# Neural-network predictions (not first-principles results)

Q: What does ML-r2SCAN+rVV10 give for a-Mg0.84Zr0.08Zn0.04Si0.04O1.12 (remark: a learned potential made the glass)?
A: The formation energy is -2.9 eV/atom.

Task: estimate the ML-r2SCAN+rVV10 result for amorphous Ag40Ga33La27 oxide (remark: a learned potential made the glass).
Answer: formation energy -2.1 eV/atom